Rough figures, taken from calculations and perturbed at random

C (Fd-3m), B on C's site next to N on C's site by approximate HSE -> association energy for B(C)′ + N(C)× -> (B(C)–N(C))′ (positive means attraction) 0.82 eV
wurtzite ZnO (P63mc), In on Zn's site next to a vacancy of Zn by approximate HSE -> association energy for EF = Ev + Eg/2 (positive means attraction) 1.45 eV
monoclinic HfO₂, hafnium-site lutetium next to hafnium-site tantalum by approximate HSE -> (0/-1) level relative to the valence band maximum 5.52 eV
4H-SiC (P63mc), P on C's site next to interstitial H by approximate HSE -> association energy for neutral defects (positive means attraction) 2.12 eV
calcium fluoride (CaF₂) (Fm3̄m, No. 225), interstitial hydrogen atom next to an interstitial hydrogen atom by approximate HSE -> association energy for n-type limit, EF = Ec (positive means attraction) -0.52 eV
bixbyite In₂O₃ (Ia3̄, No. 206), indium-site magnesium next to indium-site zirconium by approximate HSE -> association energy for Mg(In)× + Zr(In)• -> (Mg(In)–Zr(In))• (positive means attraction) 0.03 eV
zinc-blende ZnSe, zinc-site lithium next to zinc-site lithium by approximate HSE -> (0/-2) level relative to the valence band maximum 0.44 eV
CuAu-I ordered InGaAs₂ (P4̄m2, No. 115), gallium-site silicon next to a gallium monovacancy, an ordered alloy by approximate HSE (remark: Si_Ga–v_Ga can rearrange into a lower defect; v_Ga can rearrange into a lower defect) -> association energy for Si(Ga)• + V(Ga)′′ -> (Si(Ga)–V(Ga))′ (positive means attraction) 1.04 eV
cubic Y₂O₃, yttrium-site silicon next to an yttrium monovacancy by approximate HSE (remark: Si_Y–v_Y(+2) can rearrange into a lower defect; the host may rearrange around Si_Y–v_Y(+2); a lower state of Si_Y–v_Y(+2) may be missing; the host may rearrange around v_Y(+2); a lower state of v_Y(+2) may be missing) -> association energy for Fermi level at the host's own trapped hole's level (positive means attraction) 0.2 eV
diamond cubic Si, substitutional boron next to substitutional carbon by approximate HSE -> association energy for B(Si)′ + C(Si)× -> (B(Si)–C(Si))′ (positive means attraction) -0.49 eV
monoclinic Ga₂O₃, gallium-site iron next to gallium-site lithium by approximate HSE -> association energy for Fe(Ga)× + Li(Ga)′′ -> (Fe(Ga)–Li(Ga))′′ (positive means attraction) 0.23 eV
zinc-blende SiGe, germanium monovacancy next to an interstitial hydrogen atom, an ordered alloy by approximate HSE (remark: v_Ge–H_i(0) can rearrange into a lower defect; v_Ge(0) can rearrange into a lower defect) -> association energy for neutral defects (positive means attraction) 2.64 eV
zinc-blende GaP, aluminum–vacancy pair moving on the gallium sublattice, 3- charge state by approximate r²SCAN -> migration barrier for 3D diffusion 1.85 eV
α-Al2O3 (R-3c), Ga on Al's site next to a vacancy of Al by approximate HSE (remark: Ga_Al–v_Al can rearrange into a lower defect; v_Al can rearrange into a lower defect) -> association energy for Ga(Al)× + V(Al)′′′ -> (Ga(Al)–V(Al))′′′ (positive means attraction) 0.48 eV
2H-WSe2 (P63/mmc), N on Se's site next to interstitial H by approximate HSE -> association energy for neutral defects (positive means attraction) 3.24 eV
zinc-blende InP, interstitial magnesium diffusion, 2+ charge state by approximate r²SCAN -> migration barrier for 3D diffusion 0.67 eV
zinc-blende GaAs, interstitial cobalt diffusion, 1+ charge state, unpaired electrons: 2 by approximate HSE (remark: The search reached its limit of time before it had tried every likely hop, so a lower path is likelier than usual) -> migration barrier for 3D diffusion 0.83 eV
h-BN (P6₃/mmc, No. 194), boron antisite on the nitrogen site next to a nitrogen monovacancy by approximate HSE -> association energy for B(N)× + V(N)× -> (B(N)–V(N))× (positive means attraction) 1.75 eV
hafnium zirconium oxide (HfZrO₄) (Pc, No. 7), hafnium-site aluminum next to an oxygen monovacancy, an ordered alloy by approximate HSE -> association energy for Al(Hf)′ + V(O)× -> (Al(Hf)–V(O))′ (positive means attraction) 0.77 eV
cassiterite (SnO₂), tin-site niobium next to tin-site zinc by approximate HSE -> (+1/0) level relative to the valence band maximum 0.24 eV
2H-WS₂, sulfur-site carbon next to tungsten-site rhenium by approximate HSE -> (0/-1) level's depth below the conduction band minimum 0.32 eV
zinc-blende CdTe, cadmium-site silver next to cadmium-site sodium by approximate HSE -> association energy for Ag(Cd)× + Na(Cd)′ + h⁺ -> (Ag(Cd)–Na(Cd))× (positive means attraction) 0.94 eV
rutile TiO2 (P42/mnm), Nb on Ti's site next to a vacancy of O by approximate HSE (remark: sensitive to the host's soft mode; Nb_Ti–v_O(+3) may not be converged) -> association energy for Nb(Ti)• + V(O)•• -> (Nb(Ti)–V(O))••• (positive means attraction) -0.76 eV
cuprite Cu₂O, copper-site sodium next to copper-site zinc by approximate HSE -> association energy for EF = Ev + Eg/2 (positive means attraction) 0.26 eV
indium gallium zinc oxide (InGaZnO₄) (P2/m, No. 10), zinc-site magnesium next to a zinc antisite on the gallium site, an ordered alloy by approximate HSE -> association energy for neutral defects (positive means attraction) 0.01 eV
bixbyite Sc₂O₃, interstitial phosphorus diffusion, 5+ charge state by approximate HSE (remark: r2SCAN's barrier changed by -0.66 eV from the smaller supercell to the larger, so it may not be converged in the cell's size) -> migration barrier for 3D diffusion 2.77 eV
zircon (ZrSiO₄), silicon-site phosphorus next to an interstitial hydrogen atom by approximate HSE -> association energy for neutral defects (positive means attraction) 3.15 eV
alpha-quartz SiO2 (P3221), Al on Si's site next to S on O's site by approximate HSE -> (+2/+1) level relative to the valence band maximum 1.53 eV
monoclinic ZrO₂ (P2₁/c, No. 14), zirconium-site calcium next to zirconium-site tantalum by approximate HSE -> (-1/-2) level relative to the valence band maximum 4.96 eV